Learned estimates of DFT results (not simulated directly)

| compound | symmetry | functional | electron effective mass m* [m₀] |
|---|---|---|---|
| SnGdO₄ | I4₁/a | ML-DFT (r2SCAN) | 0.7 |
| Ba3SrLi6Mg4Nb4O21 | P63/mmc | ML-DFT (r2SCAN) | 2.1 |